Crystal & Method & Remark & Result \\
\hline
gallium arsenide/Al$_{0.1875}$Ga$_{0.8125}$As$_{0.5}$P$_{0.5}$ heterojunction on Ge(110) & ML-HSE06+SOC & this method failed a lab check & conduction band offset (Al$_{0.1875}$Ga$_{0.8125}$As$_{0.5}$P$_{0.5}$ relative to GaAs) 0.26 eV \\
Si$_{0.5}$Ge$_{0.4375}$Sn$_{0.0625}$/Si$_{0.71875}$Ge$_{0.28125}$ heterojunction on Ge(110) & ML-HSE06+SOC & this method failed a lab check & conduction band offset (Si$_{0.71875}$Ge$_{0.28125}$ relative to Si$_{0.5}$Ge$_{0.4375}$Sn$_{0.0625}$) -0.17 eV \\
In$_{0.9375}$Ga$_{0.0625}$As$_{0.75}$P$_{0.25}$/InAs$_{0.875}$Sb$_{0.125}$ heterojunction on InP(001) & ML-HSE06+SOC & this method failed a lab check & conduction band offset (InAs$_{0.875}$Sb$_{0.125}$ relative to In$_{0.9375}$Ga$_{0.0625}$As$_{0.75}$P$_{0.25}$) -0.11 eV \\
GaAs0.1875Sb0.8125/In0.25Al0.75P on GaAs(001) & ML-HSE06+SOC & this method failed a lab check & conduction band offset (In$_{0.25}$Al$_{0.75}$P relative to GaAs$_{0.1875}$Sb$_{0.8125}$) -0.24 eV \\
AlAs0.625P0.375/Cd0.1875Mg0.8125S0.4375Se0.5625 on Zn0.625Cd0.375Se(001) & ML-HSE06+SOC & this method failed a lab check & conduction band offset (Cd$_{0.1875}$Mg$_{0.8125}$S$_{0.4375}$Se$_{0.5625}$ relative to AlAs$_{0.625}$P$_{0.375}$) 0.15 eV \\
In$_{0.9375}$Al$_{0.0625}$As/In$_{0.25}$Ga$_{0.75}$As$_{0.75}$Sb$_{0.25}$ heterojunction on InP(001) & ML-HSE06+SOC & this method failed a lab check & conduction band offset (In$_{0.25}$Ga$_{0.75}$As$_{0.75}$Sb$_{0.25}$ relative to In$_{0.9375}$Al$_{0.0625}$As) 0.24 eV \\
GaAs0.125P0.875/Al0.25Ga0.75As on In0.75Al0.25P(001) & ML-HSE06+SOC & this method failed a lab check & conduction band offset (Al$_{0.25}$Ga$_{0.75}$As relative to GaAs$_{0.125}$P$_{0.875}$) 0.06 eV \\
AlAs$_{0.4375}$P$_{0.5625}$/In$_{0.5625}$Al$_{0.4375}$P heterojunction on GaAs$_{0.625}$P$_{0.375}$(110) & ML-HSE06+SOC & this method failed a lab check & conduction band offset (In$_{0.5625}$Al$_{0.4375}$P relative to AlAs$_{0.4375}$P$_{0.5625}$) 0.07 eV \\
aluminum phosphide/In$_{0.875}$Al$_{0.125}$As heterojunction on Al$_{0.5625}$Ga$_{0.4375}$Sb(001) & ML-HSE06+SOC & this method failed a lab check & conduction band offset (In$_{0.875}$Al$_{0.125}$As relative to AlP) -0.28 eV \\
In$_{0.1875}$Al$_{0.4375}$Ga$_{0.375}$N/Al$_{0.1875}$Ga$_{0.8125}$N heterojunction on GaN(0001) & ML-HSE06+SOC & this method failed a lab check & conduction band offset (Al$_{0.1875}$Ga$_{0.8125}$N relative to In$_{0.1875}$Al$_{0.4375}$Ga$_{0.375}$N) 0.27 eV \\
gallium arsenide/Si$_{0.90625}$Sn$_{0.09375}$ heterojunction on GaAs(110) & ML-HSE06+SOC & this method failed a lab check & conduction band offset (Si$_{0.90625}$Sn$_{0.09375}$ relative to GaAs) -0.30 eV \\
In$_{0.875}$Al$_{0.125}$As/AlAs$_{0.125}$P$_{0.875}$ heterojunction on InP(110) & ML-HSE06+SOC & this method failed a lab check & conduction band offset (AlAs$_{0.125}$P$_{0.875}$ relative to In$_{0.875}$Al$_{0.125}$As) 0.26 eV \\